Surrogate-model predictions

* Fm-3m Pd(110) on P63/mmc Be(0001): ML-estimated r2SCAN+rVV10 ideal work of separation 4.2 J/m²
* Ag(111) (Fm-3m) with a NbSi2(0001) (P6_222) overlayer: ML-estimated r2SCAN+rVV10 ideal work of separation 2.41 J/m²
* Zr5Si3(10-10) (P6_3/mcm) with a ZrSi2(021) (Cmcm) overlayer: ML-estimated r2SCAN+rVV10 ideal work of separation 3.32 J/m²
* Pt3Sn(111)/diamond-type C(001) stack: ML-estimated r2SCAN+rVV10 (remark: this method failed its lab check) ideal work of separation 3.09 J/m²
* Cmcm FeAl6(100) on Im-3m Mo(110): ML-estimated r2SCAN+rVV10 ideal work of separation 4.05 J/m²
* TlCl(100) (Pm-3m) with a Pd7Se2(001) (P2_1/c) overlayer: ML-estimated r2SCAN+rVV10 (remark: this method failed a lab check: work of separation) ideal work of separation 0.84 J/m²
* BaMoO3(100) (Pm-3m) with a Fe2B(101) (I4/mcm) overlayer: ML-estimated r2SCAN+rVV10 ideal work of separation 2.59 J/m²
* CoAl(110)/ZrSi(210) stack: ML-estimated r2SCAN+rVV10 (remark: this method has passed no lab check, and failed one on pairs that react) ideal work of separation 3.16 J/m²